# Estimates from a network trained on simulations for materials that may not exist (not simulated directly)

We ran ML-r²SCAN on Ga₂Sr₈P [C2/m, monoclinic] and found that its plasma frequency is 1.51 eV.

When RhZn₆MgCa₈ [P-42m, tetragonal] is calculated with ML-r²SCAN, the plasma frequency is 4.49 eV.

When the (102) surface of Ba2CuP6 [Amm2] is calculated with ML-r²SCAN, the surface energy is 0.51 J/m2.

We ran ML-r²SCAN+U on Sn₂V₃MnMg₂O₁₆ [Pm, monoclinic] and found that its electron effective mass is 9.3 m_e.

We ran ML-HSE06 on the (102) face of Ti₂Mg₃O₇ [I4/mmm, tetragonal] (from the bulk band edges) and found that its ionization potential is 7.09 eV.

When the (131) face of Zn₅Nb [Cmmm, orthorhombic] is calculated with ML-r²SCAN, the surface energy is 1.45 J/m2.

We ran ML-r²SCAN on the (001) surface of ZnGaPdPtPb2 [Pmmn] and found that its work function is 3.95 eV.

When substitutional Co on the Sc site (Co_Sc) in Sc₃YO₆ [P2₁/m, monoclinic] (growth conditions giving the lowest defect formation energy) is calculated with ML-r²SCAN with HSE06 band edges (remark: further charges may be stable), the formation energy with Fermi level in mid gap is 0.62 eV.